{"formula": "ZnInMoF6", "sg": "P312, No. 149", "case": "evaluated at temperature T = 300 K", "xc": "ML-r2SCAN+U", "isotopically pure lattice thermal conductivity [W/(m K)]": 0.91}
{"formula": "Cs2Ca6Si4O15", "sg": "P2/c, No. 13", "xc": "ML-r²SCAN", "hole mass [m_e]": 6.7}
{"formula": "IrBiP", "sg": "P21/c", "xc": "ML-r²SCAN", "remark": "without LO-TO splitting", "highest zone-center phonon [cm-1]": 450}
{"formula": "Ga2SeS", "sg": "Pnma, No. 62", "xc": "ML-r2SCANh", "remark": "without LO-TO splitting", "highest zone-center phonon [cm-1]": 368}
{"formula": "hexagonal Tm (0001)/rhombohedral GeSb2Te4 (0001) interface", "xc": "ML-r2SCAN+rVV10 with HSE06 band edges", "remark": "this method failed a lab check; 4f levels left out", "electron barrier [eV]": -0.03}
{"formula": "CaSmCoWO6", "sg": "P21, No. 4", "xc": "ML-HSE", "electronic permittivity": 4.78}
{"formula": "Os (0001) on a bixbyite-type Sc2O3 (110) substrate", "xc": "ML-r2SCAN+rVV10", "remark": "this method failed a lab check", "work of separation [J/m²]": 1.53}
{"formula": "Mg2GaPBr4", "sg": "Pmn21, No. 31", "xc": "ML-HSE", "electronic permittivity": 3.84}
{"formula": "amorphous Si0.6Zn0.4O1.6 on monolayer MoSe2", "xc": "ML-r2SCAN with hybrid band edges", "remark": "a learned potential made the glass; this method failed a lab check", "electron barrier [eV]": 1.44}
{"formula": "Zr2Fe12Co5", "sg": "I-42m", "xc": "ML-r²SCAN", "shear modulus [GPa]": 71}
{"formula": "Mg2HgGeTe4", "sg": "I-42m, No. 121", "case": "V(Mg)", "xc": "ML-r2SCAN+rVV10 with HSE06 band edges", "remark": "further charges may be stable", "transition level above valence band (0/-1) [eV]": 0.23}
{"formula": "Tb2SmSi2C6", "sg": "P-1, No. 2", "xc": "ML-r²SCAN", "shear modulus [GPa]": 70}
{"formula": "Mg2Pt2Bi", "sg": "C2/c, No. 15", "xc": "ML-r²SCAN", "shear modulus [GPa]": 24.7}
{"formula": "Sr6Sn4Se7S7", "sg": "P21, No. 4", "xc": "ML-HSE06+D3", "formation energy [eV/atom]": -1.40}
{"formula": "BaSrZrMnRhO9", "sg": "P-1, No. 2", "case": "evaluated at temperature T = 300 K", "xc": "ML-r²SCAN", "isotopically pure lattice thermal conductivity [W/(m K)]": 2.75}
{"formula": "La2MgCu2", "sg": "P4/mbm, No. 127", "case": "(110) surface", "xc": "ML-r²SCAN", "work function [eV]": 3.20}
{"formula": "P63mc GaN(11-20) on F-43m InP(110), fit 3", "xc": "ML-r2SCAN+rVV10 with HSE06 band edges", "valence offset (film less substrate) [eV]": -1.07}
{"formula": "Rb6Na5Al3H20", "sg": "Fm-3m, No. 225", "xc": "ML-r²SCAN", "hole mass [m_e]": 2.29}
{"formula": "TiN (001) on a tugarinovite-type MoO2 (−101) substrate", "xc": "ML-r2SCAN+rVV10", "remark": "this method failed a lab check", "work of separation [J/m²]": 1.48}
{"formula": "MnCdZn14Ge16As24Sb8", "sg": "P1", "xc": "ML-r²SCAN", "bulk modulus [GPa]": 63}
{"formula": "rhombohedral NaYS2 (10-14)/cubic CaF2 (110) junction, coincidence cell 2", "xc": "ML-r2SCAN+rVV10", "remark": "this method failed a lab check", "work of separation [J/m²]": 0.85}
{"formula": "TiS2", "sg": "R-3m", "case": "As on S's site", "xc": "ML-HSE", "remark": "further charges may be stable", "transition level above valence band (+1/0) [eV]": 0.25}
{"formula": "ZrO2-Al2O3-La2O3-Nb2O5 glass (molar ratio 67.5:18.5:8.6:5.3)", "xc": "ML-r2SCAN+rVV10", "remark": "a learned potential made the glass", "formation energy [eV/atom]": -3.51}
{"formula": "Hf0.86Zr0.14O1.8N0.14 glass", "xc": "ML-r²SCAN", "remark": "a learned potential made the glass", "static dielectric constant": 20.8}